compound & space group & functional & lowest photon energy with direct absorption coefficient α_dir ≥ 1 μm⁻¹ [eV] \\
\hline
Cu2CdSnTeS3 & Amm2 & ML-r2SCAN+rVV10 shifted to the HSE06 gap & 0.94 \\
Mg3BeZn4Si8N16 & P-1, triclinic & ML-r2SCAN shifted to the HSE06 gap & 5.16 \\
Cs2NaYBr6 & Fm-3m & ML-r2SCAN+rVV10 shifted to the HSE06 gap & 5.64 \\
PbSn(SO4)2 & P-3 & ML-r2SCAN shifted to the HSE06 gap & 5.21 \\
Rb6Ba3PbC6O19 & P3121, trigonal & ML-r2SCAN shifted to the HSE06 gap & 5.39 \\
Ho3Be2Nb3Sn4O18 & I4/m, tetragonal & ML-r2SCAN shifted to the HSE06 gap & 2.77 \\
Sr3P6O6Ga8 & P-3 & ML-r2SCAN shifted to the HSE06 gap & 2.75 \\
CuZnF4 & I4/mcm, tetragonal & ML-r2SCAN shifted to the HSE06 gap & 5.45 \\
Rb3Ac2PuS6 & C2/m, monoclinic & ML-r2SCAN+rVV10 shifted to the HSE06 gap & 3.27 \\
Li3Cr2(AsO4)3 & Ia-3d, cubic & ML-r2SCAN+U shifted to the HSE06 gap & 5.07 \\
C16H16O5S & P-1, triclinic & ML-r2SCAN+rVV10 shifted to the HSE06 gap & 3.91 \\
C15H13F3O5 & P-1 & ML-r2SCAN+rVV10 shifted to the HSE06 gap & 3.72 \\
C2H6SbN9OS & P-1, triclinic & ML-r2SCAN+rVV10 shifted to the HSE06 gap & 3.72 \\
TlSrO2Br & P21/m, monoclinic & ML-r2SCAN+rVV10 shifted to the HSE06 gap & 3.54 \\
Na2In4O7 & C2/c, monoclinic & ML-r2SCAN shifted to the HSE06 gap & 3.35 \\
Ga12Al3BP16 & I-43m, cubic & ML-r2SCAN shifted to the HSE06 gap & 2.58 \\